Neural-network predictions for real and hypothetical materials.

With ML-r²SCAN+D3, we obtain for amorphous Sb21Te64Se15 (remark: a learned potential made the glass) a predicted gap without tail states of 0.89 eV.

Calculations on AlSbTeZn (space group Pca2₁, orthorhombic) with ML-r²SCAN+rVV10 yield a shear modulus of 27.5 GPa.

With ML-r²SCAN+rVV10, we obtain for BaCuSiAs3W2 (space group P4/mmm) a formation energy of -0.36 eV per atom.

With ML-r²SCAN+rVV10 with HSE06 band edges, we obtain for Ir(111) on a NaTaO₃(010) substrate an electron barrier of 0.99 eV.

With ML-HSE, we obtain for an As vacancy defect (Vac(As)) in indium(III) arsenate (space group P2/c, monoclinic) (remark: further charges may be stable) a transition level above valence band (0/-1) of 2.05 eV.

Calculations on P4/mbm Mo₃B₂(100) on a Fm3̄m ZrO₂(110) substrate with ML-r²SCAN+rVV10 (remark: this method failed a lab check) yield a work of separation of 2.48 J/m².

With ML-r²SCAN, we obtain for a neutral Mg vacancy defect (Vac(Mg)) in AlMg₂Sc (space group Pmmm, orthorhombic) (μ_Mg at the Mg-rich limit) a formation energy of 0.97 eV.

Calculations on MoSSe monolayer (Se side down) contacted by Sn(100) with ML-r²SCAN+rVV10 yield a unrelaxed work of separation of 0.41 J/m².

With ML-r²SCAN+U and HSE06, we obtain for NiMoO4 (space group P21/c) a static dielectric constant of 7.8.

Calculations on the (10-10) surface of AlP (space group P63mc) with ML-r²SCAN+rVV10 yield an ionization potential of 5.93 eV.

With ML-HSE, we obtain for Cs3Rb3Bi2Sb2As6 (space group P-1) a predicted band gap of 1.49 eV.

With ML-HSE06+SOC, we obtain for the MgTe₀.₁₈₇₅S₀.₈₁₂₅/In₀.₅₆₂₅Ga₀.₄₃₇₅As₀.₉₃₇₅P₀.₀₆₂₅ heterojunction on GaAs(110) (remark: this method failed a lab check) a hole barrier from the first layer into the second of -1.59 eV.

Calculations on glassy Ge₁₁Si₁₂Ga₆Te₇₁ with ML-r²SCAN+D3 (remark: a learned potential made the glass) yield a formation energy of 0.01 eV/atom.

With ML-r²SCAN+rVV10 with HSE06 band edges, we obtain for Fm3̄m BaO(100) grown on F4̄3m BeTe(100), coincidence cell 2 a valence offset (film less substrate) of -1.95 eV.

Calculations on amorphous Ta56Co28Al16 oxide with ML-r²SCAN+rVV10 (remark: a learned potential made the glass) yield a density of 6.74 g/cm³.

With ML-r²SCAN, we obtain for a neutral Sr vacancy defect (Vac(Sr)) in GeMg₄Sn₃Sr₂ (space group P4̄m2, tetragonal) (μ_Sr at the Sr-rich limit) a formation energy of 3.11 eV.